Estimates for ideal, clean interfaces

| crystal | theory | remark | work of separation [J/m²] |
|---|---|---|---|
| β-W (111)/Tc (0001) interface | ML-predicted r2SCAN+rVV10 | - | 6.06 |
| tetragonal MoO2 (100)/Zr2Ni (101) interface | ML-predicted r2SCAN+rVV10 | - | 3.57 |
| BP (100)/ZnSb2O6 (100) interface | ML-predicted r2SCAN+rVV10 | - | 3.5 |
| Mo (100)/Te (10-10) interface | ML-predicted r2SCAN+rVV10 | this method failed a lab check: work of separation | 3.3 |
| InTe (100)/PtSe2 (0001) interface | ML-predicted r2SCAN+rVV10 | - | 0.43 |
| Ba (110)/HfSi2 (111) interface | ML-predicted r2SCAN+rVV10 | this method has passed no lab check, and failed one on pairs that react | 1.89 |
| Pb (111)/TiAl-terminated Ti3AlN (001) interface | ML-predicted r2SCAN+rVV10 | this method has passed no lab check, and failed one on pairs that react | 1.64 |
| Zr (0001)/YSi (010) interface | ML-predicted r2SCAN+rVV10 | this method has passed no lab check, and failed one on pairs that react | 2.39 |
| ScGe (111)/Ta3AlC2 (0001) interface | ML-predicted r2SCAN+rVV10 | - | 3.62 |
| Pt2Si (101)/Ti2AlN (0001) interface | ML-predicted r2SCAN+rVV10 | - | 4.54 |
| Ta2C (0001)/SiC (110) [F-43m] interface | ML-predicted r2SCAN+rVV10 | this method failed a lab check: work of separation | 4.37 |
| ScAl3 (110)/cubic ZrO2 (110) interface | ML-predicted r2SCAN+rVV10 | this method failed a lab check: work of separation | 1.62 |
| ScTe (10-10)/YCuS2 (001) interface | ML-predicted r2SCAN+rVV10 | this method failed a lab check: work of separation | 0.77 |
| V5Si3 (110)/TaAs (001) interface | ML-predicted r2SCAN+rVV10 | - | 4.86 |
| YZn (100)/NaLuS2 (0001) interface | ML-predicted r2SCAN+rVV10 | this method failed a lab check: work of separation | 0.65 |
| P-421c Pd4S(100) on Im-3m W(111) | ML-predicted r2SCAN+rVV10 | - | 4.75 |
| Sc2C (10-10)/cubic TaN (100) interface | ML-predicted r2SCAN+rVV10 | - | 2.74 |
| Ni2Si (101)/Cu3Sn (001) interface | ML-predicted r2SCAN+rVV10 | - | 2.7 |
| ferroelectric orthorhombic ZrO2 (100)/PrN (100) interface | ML-predicted r2SCAN+rVV10 | - | 1.74 |
| KMgH3 (110)/CoAsS (120) interface | ML-predicted r2SCAN+rVV10 | - | 1.09 |
| CaCN2 (01-12)/BeSe (110) interface | ML-predicted r2SCAN+rVV10 | - | 1.39 |
| Pm-3m MgPd(110) on Pmn21 Te2SO7(010) | ML-predicted r2SCAN+rVV10 | this method failed a lab check: work of separation | 0.56 |
| V2B3 (010)/TaN (10-10) [P-6m2] interface | ML-predicted r2SCAN+rVV10 | - | 5.27 |
| B13C2 (01-12)/BaBr2 (001) interface | ML-predicted r2SCAN+rVV10 | this method failed a lab check: work of separation | 0.93 |
| TiB (210)/BiOCl (001) interface | ML-predicted r2SCAN+rVV10 | this method failed a lab check: work of separation | 0.71 |
| MoP (0001)/BaAu2P4 (111) interface | ML-predicted r2SCAN+rVV10 | this method failed a lab check: work of separation | 3.09 |
| Ti8C5 (01-12)/AlP (100) interface | ML-predicted r2SCAN+rVV10 | this method failed a lab check: work of separation | 2.46 |
| TaB (111)/TiAl3 (101) interface | ML-predicted r2SCAN+rVV10 | - | 4.07 |
| NiGe (101)/ThTe (110) interface | ML-predicted r2SCAN+rVV10 | - | 2.17 |
| CuAl2 (110)/Fe2O3 (0001) interface | ML-predicted r2SCAN+rVV10 | this method failed a lab check: work of separation | 3.01 |
| MnF2 (100)/CuInSe2 (110) interface | ML-predicted r2SCAN+rVV10 | - | 0.39 |
| As2Se3 (010)/SrMg2Bi2 (0001) interface | ML-predicted r2SCAN+rVV10 | - | 0.49 |